These calculated values have been blurred a little, so none is exact.

Property: ΔE (substituting for Ge in bulk Si₀.₇₅Ge₀.₂₅, relative to the main interface site); system: Zn replacing Ge or Si at the interface between Si₀.₇₅Ge₀.₂₅ and the Si(110) substrate (1.19×10¹⁴ per cm²) (remark: the alloy is an ordered stand-in); approximate r2SCAN meta-GGA value: 0.0 eV.
The approximate r2SCAN meta-GGA data give the ΔE (substituting for As in bulk GaAs, relative to the main interface site) for the Al₀.₅Ga₀.₅As/GaAs(001) heterojunction with an interfacial P_As defect (1.56×10¹⁴ per cm²) as 0.05 eV.
At the approximate r2SCAN meta-GGA level, the ΔE (main interface site → interstitial site in bulk In₀.₅Ga₀.₅As) for an interstitial chlorine atom at the interface of In₀.₅Ga₀.₅As grown on (001)-oriented InP (1.43×10¹⁴ per cm²) (remark: a nearly equal site gives another shift) is -0.16 eV.
The ΔE (substituting for Si in bulk Si₀.₇₅Ge₀.₂₅, relative to the main interface site) that approximate r2SCAN meta-GGA assigns to Pb in place of Ge or Si at the interface of Si on Si0.75Ge0.25(001) (1.66×10¹⁴ per cm²) (remark: the alloy is an ordered stand-in) is 0.0 eV.
As for Al replacing Ge or Si at the interface between Si₀.₅Ge₀.₅ and the Si(111) substrate (1.95×10¹⁴ per cm²) (remark: the alloy is an ordered stand-in), the ΔE (substituting for Si in bulk Si₀.₅Ge₀.₅, relative to the main interface site) with approximate HSE06 hybrid DFT comes out at about 0.0 eV.
According to approximate HSE06 hybrid DFT, the energy difference, interfacial interstitial minus principal interface site for Br_i at the Si₀.₅Ge₀.₅/Si(001) heterointerface (1.69×10¹⁴ per cm²) (remark: the alloy is an ordered stand-in) equals 0.0 eV.
Q: What is the approximate HSE06 hybrid DFT ΔE vs. main interface site (Al site, AlAs atomic layer 1) for a substitutional Cd impurity (Al or Ga site) at the AlAs/GaAs(001) interface (1.56×10¹⁴ per cm²)? A: about 0.04 eV.
When Li as an interstitial at the interface of GaAs on Ge(001) (1.55×10¹⁴ per cm²) is treated with approximate r2SCAN meta-GGA, the ΔE (main interface site → interstitial site in bulk GaAs) is about 0.25 eV.
Within approximate r2SCAN meta-GGA, the energy difference, interfacial interstitial minus principal interface site for F_i at the GaP/Si(001) heterointerface (1.69×10¹⁴ per cm²) comes to about 0.06 eV.
Approximate HSE06 hybrid DFT puts the energy difference, interfacial interstitial minus principal interface site for Cl as an interstitial at the interface of Al0.25Ga0.75N on GaN(0001) (2.85×10¹⁴ per cm²) (remark: a nearly equal site gives another shift) at about -0.03 eV.
Next is Te_Ge or Te_Si at the interface between Si and the Si₀.₇₅Ge₀.₂₅(001) substrate (1.66×10¹⁴ per cm²) (remark: the alloy is an ordered stand-in), where approximate HSE06 hybrid DFT puts the dopant energy on the Si lattice site in the second Si atomic layer from the interface, relative to the primary interface site at 0.0 eV.
According to approximate r2SCAN meta-GGA, the relative energy when substituting for Si in the 5th Si atomic layer (main interface site = 0) for In replacing Ge or Si at the interface between Si₀.₅Ge₀.₅ and the Si(110) substrate (1.19×10¹⁴ per cm²) (remark: the alloy is an ordered stand-in) equals about 0.18 eV.
Note that the approximate r2SCAN meta-GGA ΔE vs. main interface site (Ge site, Si₀.₅Ge₀.₅ atomic layer 1) for Mg replacing Ge or Si at the interface between Si₀.₅Ge₀.₅ and the Si(110) substrate (1.19×10¹⁴ per cm²) (remark: another sort of site lies lower; the alloy is an ordered stand-in) is 0.02 eV.
Note on In in place of Ge at the interface of GaAs on Ge(110) (1.46×10¹⁴ per cm²): relative energy when substituting for Ge in the bulk-like region of Ge (main interface site = 0) with approximate HSE06 hybrid DFT is 0.20 eV.
